The ML-estimated polycrystalline bulk modulus of P₂S₃ (diphosphorus trisulfide) is on the order of 11.1 GPa.

CoGeS₃ — ML-estimated volume modulus: 28.6 gigapascals

Short answer: ML-estimated bulk modulus B of PbAl₂Ge₂O₈ is 90 GPa.

TbNiO₃ features an ML-estimated bulk modulus of 184 gigapascals.

As a reference point, K₃Ho₂H₉ has an ML-estimated bulk modulus K of 13 GPa.

Yes — the room-temperature ML-estimated incompressibility of S₃Cl₄O₆ is 9.5 gigapascals.

Sr₃Sm₂O₈ (ML-estimated bulk modulus: 102 gigapascals)

# room-temperature ML-estimated bulk modulus B for LiH₅S₂N₂O₆ (P2₁2₁2₁)
value = '21 GPa'